# Approximate values from a learned model for materials that may not exist (not simulated directly)

Crystal; Space group; Functional; Width of the photon-energy range with hyperbolic dispersion [eV]
intermetallic CaMgCu10; Pmmm, no. 47; ML-r2SCAN; 0.00
intermetallic YZrFe; P4/nmm, no. 129; ML-r2SCAN; 0.00
AlC2Nb4Si; P-6m2, no. 187; ML-r2SCAN; 0.00
ScMg2Si2 (scandium magnesium silicide); Pmn21, no. 31; ML-r2SCAN; 0.00
intermetallic PdGa5; I4/mcm, no. 140; ML-r2SCAN; 0.00
Y3Mg4Ag2; C2/m; ML-r2SCAN; 0.00
AlSc6Se2Te3; C2/m, no. 12; ML-r2SCAN; 0.01
Sr2Ni4Zn3Ga; P-4m2; ML-r2SCAN; 0.00
Ga5Sn3; Cmcm; ML-r2SCAN; 0.00
intermetallic Y2Zn3; Cmcm, no. 63; ML-r2SCAN; 0.00
B7Ga2; P-31m, no. 162; ML-r2SCAN; 0.00
intermetallic Y43Mn14Cd3In7; P-3m1, no. 164; ML-r2SCAN; 0.00
intermetallic Y3Fe7Ag2; R-3m, no. 166; ML-r2SCAN; 0.00
Sr2Ta4Ge4Ir8W3; P3m1; ML-r2SCAN; 0.00
intermetallic Y3RuAg3Sn2; P-62m, no. 189; ML-r2SCAN; 0.00
CO3Y18Zn6; P-31m, no. 162; ML-r2SCAN; 0.00